Output of a DFT surrogate for possibly hypothetical materials.

formula  symmetry  case  theory  formation energy [eV]
TaCuTl2Te4  #15  neutral vacancy on the copper sublattice, Cu-rich growth conditions  ML-r2SCAN+rVV10  0.85
ZnTlLiSe2  #12  neutral vacancy on the lithium sublattice, Li-rich growth conditions  ML-r2SCAN meta-GGA  2.76
BiTaO4  #65  neutral vacancy on the oxygen sublattice, O-rich growth conditions  ML-r2SCAN meta-GGA  4.14
GaBa4SbO8  #65  neutral vacancy on the antimony sublattice, Sb-rich growth conditions  ML-r2SCAN meta-GGA  9.84
La2O3  C2/m  neutral La vacancy, La-rich  ML-r2SCAN meta-GGA  12.12
AlFeRh2  #225  neutral vacancy on the rhodium sublattice, Rh-rich growth conditions  ML-r2SCAN meta-GGA  1.50
LiGdSeS  R3m  neutral Se vacancy, Se-rich  ML-r2SCAN+rVV10  4.72
Hf7GaN8  #225  neutral vacancy on the nitrogen sublattice, N-rich growth conditions  ML-r2SCAN meta-GGA  2.47
Pt4AgMnO9  #221  neutral vacancy on the oxygen sublattice, O-rich growth conditions  ML-r2SCAN meta-GGA  2.04
Zr9C2N4  P-3c1  neutral N vacancy, N-rich  ML-r2SCAN meta-GGA  3.79
Zn7Ru  #225  neutral vacancy on the zinc sublattice, Zn-rich growth conditions  ML-r2SCAN meta-GGA  0.39
BaGe2O5  Cmce  neutral O vacancy, O-rich  ML-r2SCAN meta-GGA  3.48